1. ZnGeP2O7 [P-1]: ML-HSE06 E_form -1.98 eV/atom